Approximate values from a learned model:

[ML-HSE06 hybrid DFT] Rb7La3ZrTe10Se3 (P-1): estimated band gap = 1.41 eV
[ML-r²SCAN+rVV10] C24H28N4O4 (P-1, No. 2): estimated band gap = 3.31 eV
[ML-r²SCAN+U and HSE06] Rb3GaO6 (R-3): low-frequency dielectric constant = 6.8
[ML-r²SCAN+rVV10 with HSE06 band edges] single-layer ZrS3 on a VS2 electrode (remark: this method failed a lab check): electron barrier height = 0.95 eV
[ML-r²SCAN+rVV10 with HSE06 band edges] P4/nmm LaOCl(001) on Fd-3m Si(110), fit 3: VBO (LaOCl − Si) = -2.86 eV
[ML-r²SCAN+rVV10] single-layer PdSe2 on a Cr(110) electrode: unrelaxed work of separation W_sep = 4.90 J m-2
[ML-r2SCAN meta-GGA] hexagonal lithium iodide, (10-13) facet: ionisation energy = 6.75 eV
[ML-r²SCAN+rVV10] amorphous Sb24Si9Se67 (remark: a learned potential made the glass): E_form = -0.21 eV atom⁻¹